Rough figures, taken from calculations and perturbed at random.

For reference, the approximate DFT-r2SCAN solute-vacancy binding energy (positive if they attract) for Ni migration by the vacancy mechanism in Ti (P63/mmc, hcp, on Ti's site, paired with a vacancy of Ti) is 0.12 eV.
We consider Si migration by the vacancy mechanism in Ta (Im-3m, bcc, on Ta's site, paired with a vacancy of Ta), for which the approximate DFT-r2SCAN solute-vacancy binding energy (positive if they attract) is 0.5 eV.
Using approximate DFT-r2SCAN, we find that the solute-vacancy binding energy (positive if they attract) for the In–vacancy pair moving on the Pt sublattice in Pt (platinum) (Fm-3m, No. 225, fcc) is 0.10 eV.
Turning to the Ge–vacancy pair moving on the Cu sublattice in Cu (copper) (Fm-3m, No. 225, fcc), the approximate DFT-r2SCAN solute-vacancy binding energy (positive if they attract) amounts to 0.33 eV.
Approximate DFT-r2SCAN puts the solute-vacancy binding energy (positive if they attract) for Nb migration by the vacancy mechanism in Ir (Fm-3m, fcc, on Ir's site, paired with a vacancy of Ir) at -0.1 eV.
[approximate DFT-r2SCAN] The solute-vacancy binding energy (positive if they attract) for the In–vacancy pair moving on the Al sublattice in Al (aluminium) (Fm-3m, No. 225, fcc) is 0.31 eV.
Result for the Ge–vacancy pair moving on the Cu sublattice in Cu (copper) (Fm-3m, No. 225, fcc), approximate DFT-r2SCAN level, solute-vacancy binding energy (positive if they attract): about 0.23 eV.
Approximate DFT-r2SCAN predicts the solute-vacancy binding energy (positive if they attract) for the Ga–vacancy pair moving on the Ni sublattice in Ni (nickel) (Fm-3m, No. 225, fcc) to be 0.15 eV.
According to approximate DFT-r2SCAN, the solute-vacancy binding energy (positive if they attract) for the Zn–vacancy pair moving on the Ti sublattice in Ti (titanium) (P6_3/mmc, No. 194, hcp) equals 0.1 eV.
Density functional theory with approximate DFT-r2SCAN puts the solute-vacancy binding energy (positive if they attract) for Cr migration by the vacancy mechanism in Cu (Fm-3m, fcc, on Cu's site, paired with a vacancy of Cu) at -0.05 eV.
The predicted solute-vacancy binding energy (positive if they attract) for the Pd–vacancy pair moving on the Cu sublattice in Cu (copper) (Fm-3m, No. 225, fcc), using approximate DFT-r2SCAN, is about -0.08 eV.
Within the approximate DFT-r2SCAN approximation, the solute-vacancy binding energy (positive if they attract) for the Pd–vacancy pair moving on the Au sublattice in Au (gold) (Fm-3m, No. 225, fcc) takes the value 0.0 eV.
